# Approximate values from a learned model for real and hypothetical materials

crystal, functional, remark, result
In0.3125Ga0.6875As0.4375P0.5625/GaAs heterojunction grown on MgS0.1875Se0.8125(110), ML-HSE06+SOC, this method failed a lab check, conduction band offset of GaAs with respect to In0.3125Ga0.6875As0.4375P0.5625 -0.05 eV
Si0.125Ge0.75Sn0.125/Si heterojunction grown on Si0.25Ge0.75(001), ML-HSE06+SOC, this method failed a lab check, conduction band offset of Si with respect to Si0.125Ge0.75Sn0.125 -0.68 eV
GaAsP (P content 6.25%)/GaAsP (P content 25%) heterojunction grown on GaP(001), ML-HSE06+SOC, this method failed a lab check, conduction band offset of GaAs0.75P0.25 with respect to GaAs0.9375P0.0625 0.04 eV
In0.1875Ga0.8125As0.4375P0.5625/Al0.6875Ga0.3125As0.625Sb0.375 on GaAs(001), ML-HSE06+SOC, this method failed a lab check, conduction band offset of Al0.6875Ga0.3125As0.625Sb0.375 with respect to In0.1875Ga0.8125As0.4375P0.5625 0.06 eV
AlGaN (Al content 12.5%)/MgZnO (Mg content 18.75%) heterojunction grown on AlN(0001), ML-HSE06+SOC, this method failed a lab check, conduction band offset of Mg0.1875Zn0.8125O with respect to Al0.125Ga0.875N -0.33 eV
InAsP (P content 18.75%)/InGaSb (In content 43.75%) heterojunction grown on InP(001), ML-HSE06+SOC, this method failed a lab check, conduction band offset of In0.4375Ga0.5625Sb with respect to InAs0.8125P0.1875 0.71 eV
In0.1875Ga0.8125As0.625Sb0.375/GaAsSb (Sb content 37.5%) heterojunction grown on GaAs(001), ML-HSE06+SOC, this method failed a lab check, conduction band offset of GaAs0.625Sb0.375 with respect to In0.1875Ga0.8125As0.625Sb0.375 0.13 eV
InGaAs (In content 62.5%)/In0.6875Ga0.3125As0.5625P0.4375 heterojunction grown on InP(001), ML-HSE06+SOC, this method failed a lab check, conduction band offset of In0.6875Ga0.3125As0.5625P0.4375 with respect to In0.625Ga0.375As 0.19 eV
InAs0.8125P0.1875/InAs on InP(001), ML-HSE06+SOC, this method failed a lab check, conduction band offset of InAs with respect to InAs0.8125P0.1875 -0.09 eV
Al0.375Ga0.625As0.1875Sb0.8125/InAsP (P content 31.25%) heterojunction grown on GaSb(110), ML-HSE06+SOC, this method failed a lab check, conduction band offset of InAs0.6875P0.3125 with respect to Al0.375Ga0.625As0.1875Sb0.8125 -0.95 eV
AlAs/In0.625Ga0.375As0.25P0.75 on GaAs(001), ML-HSE06+SOC, this method failed a lab check, conduction band offset of In0.625Ga0.375As0.25P0.75 with respect to AlAs -0.23 eV
GaAsP (P content 50%)/AlGaAs (Al content 43.75%) heterojunction grown on AlP0.125Sb0.875(110), ML-HSE06+SOC, this method failed a lab check, conduction band offset of Al0.4375Ga0.5625As with respect to GaAs0.5P0.5 0.29 eV
Al0.4375Ga0.5625As0.4375Sb0.5625/In0.5625Al0.4375As0.5625Sb0.4375 on InP(001), ML-HSE06+SOC, this method failed a lab check, conduction band offset of In0.5625Al0.4375As0.5625Sb0.4375 with respect to Al0.4375Ga0.5625As0.4375Sb0.5625 -0.30 eV
InGaAs (In content 81.25%)/ZnSTe (Te content 62.5%) heterojunction grown on InP(001), ML-HSE06+SOC, this method failed a lab check, conduction band offset of ZnS0.375Te0.625 with respect to In0.8125Ga0.1875As 1.07 eV
Ge/InGaP (In content 37.5%) heterojunction grown on GaAs(110), ML-HSE06+SOC, this method failed a lab check, conduction band offset of In0.375Ga0.625P with respect to Ge 0.24 eV
GaAs/AlAs0.25P0.75 on AlAs0.3125P0.6875(110), ML-HSE06+SOC, this method failed a lab check, conduction band offset of AlAs0.25P0.75 with respect to GaAs -0.38 eV
In0.25Ga0.75As0.0625P0.9375/Al0.625Ga0.375As0.5P0.5 heterojunction grown on GaAs(001), ML-HSE06+SOC, this method failed a lab check, conduction band offset of Al0.625Ga0.375As0.5P0.5 with respect to In0.25Ga0.75As0.0625P0.9375 -0.17 eV
InGaP (In content 12.5%)/GaAsP (P content 81.25%) heterojunction grown on InP(001), ML-HSE06+SOC, this method failed a lab check, conduction band offset of GaAs0.1875P0.8125 with respect to In0.125Ga0.875P -0.05 eV
InAlSb (In content 56.25%)/HgMgTe (Hg content 56.25%) heterojunction grown on Hg0.3125Cd0.6875Te(001), ML-HSE06+SOC, this method failed a lab check, conduction band offset of Hg0.5625Mg0.4375Te with respect to In0.5625Al0.4375Sb -0.29 eV
GaAsSb (Sb content 75%)/GaSb heterojunction grown on InP(001), ML-HSE06+SOC, this method failed a lab check, conduction band offset of GaSb with respect to GaAs0.25Sb0.75 0.25 eV
In0.3125Ga0.6875As0.5625Sb0.4375/In0.625Ga0.375As0.875Sb0.125 heterojunction grown on InP(001), ML-HSE06+SOC, this method failed a lab check, conduction band offset of In0.625Ga0.375As0.875Sb0.125 with respect to In0.3125Ga0.6875As0.5625Sb0.4375 -0.35 eV
InAlAs (In content 56.25%)/InP heterojunction grown on In0.375Ga0.625As(001), ML-HSE06+SOC, this method failed a lab check, conduction band offset of InP with respect to In0.5625Al0.4375As -0.16 eV
In0.6875Ga0.3125Sb/AlSb on InSb(110), ML-HSE06+SOC, this method failed a lab check, conduction band offset of AlSb with respect to In0.6875Ga0.3125Sb 0.77 eV
In0.375Al0.375Ga0.25As/InAs0.25P0.75 on InP(001), ML-HSE06+SOC, this method failed a lab check, conduction band offset of InAs0.25P0.75 with respect to In0.375Al0.375Ga0.25As -0.22 eV
In0.5625Al0.4375As0.4375P0.5625/GaAs heterojunction grown on GaAs(001), ML-HSE06+SOC, this method failed a lab check, conduction band offset of GaAs with respect to In0.5625Al0.4375As0.4375P0.5625 -0.24 eV
GeSn (Sn content 6.25%)/Si0.5Ge0.4375Sn0.0625 heterojunction grown on Si0.75Ge0.25(001), ML-HSE06+SOC, this method failed a lab check, conduction band offset of Si0.5Ge0.4375Sn0.0625 with respect to Ge0.9375Sn0.0625 -0.20 eV
MgS/ZnMgSe (Zn content 25%) heterojunction grown on GaAs(001), ML-HSE06+SOC, this method failed a lab check, conduction band offset of Zn0.25Mg0.75Se with respect to MgS -0.31 eV
In0.8125Al0.1875Sb/InSb on GaSb(001), ML-HSE06+SOC, this method failed a lab check, conduction band offset of InSb with respect to In0.8125Al0.1875Sb -0.21 eV
Si0.5Ge0.375Sn0.125/SiGe (Ge content 12.5%) heterojunction grown on GaAs(110), ML-HSE06+SOC, this method failed a lab check, conduction band offset of Si0.875Ge0.125 with respect to Si0.5Ge0.375Sn0.125 -0.22 eV
In0.375Ga0.625As0.75P0.25/InP heterojunction grown on In0.0625Ga0.9375As(001), ML-HSE06+SOC, this method failed a lab check, conduction band offset of InP with respect to In0.375Ga0.625As0.75P0.25 0.05 eV
AlGaP (Al content 93.75%)/AlPSb (Sb content 43.75%) heterojunction grown on GaAs(001), ML-HSE06+SOC, this method failed a lab check, conduction band offset of AlP0.5625Sb0.4375 with respect to Al0.9375Ga0.0625P 0.29 eV
GaAs/HgCdS (Hg content 18.75%) heterojunction grown on GaAs(001), ML-HSE06+SOC, this method failed a lab check, conduction band offset of Hg0.1875Cd0.8125S with respect to GaAs -0.76 eV